formula	space group	system	method	remark	result
SmRuMg3	#221	-	ML-r2SCAN meta-GGA	-	intrinsic resistivity at 300 K 24.9 uOhm cm
Pt3Sn(111) on BaO-terminated BaTiO3(001)	-	-	ML-r2SCAN+rVV10 with HSE06 band edges	-	φ_Bn 1.93 eV
ZrAg on top of O-terminated diamond(110)	-	-	ML-r2SCAN with HSE06 band edges	this method failed a lab check	φ_Bn 3.41 eV
strontium dialuminate	#15	point defect Li_{Sr}	ML-HSE06 hybrid DFT	further charges may be stable	acceptor level (1-/0) above E_v 0.72 eV